Properties predicted by machine learning for possibly hypothetical materials

| crystal | space group | functional | remark | result |
|---|---|---|---|---|
| Sb(0001)/1L-HfS2 | - | ML-r²SCAN+rVV10 | - | energy per unit area to separate the interface into unrelaxed slabs 0.25 J/m2 |
| Mg(10-10)/1L-PtS2 | - | ML-r²SCAN+rVV10 | - | energy per unit area to separate the interface into unrelaxed slabs 1.71 J/m2 |
| Ca2SbH | Cmcm | ML-DFT-r2SCAN | - | elastic shear modulus 28.9 GPa |
| a-TiWHfOx (Ti:W:Hf = 85:8:7) | - | ML-r²SCAN+rVV10 | a learned potential made the glass | mass density 4.68 g/cm³ |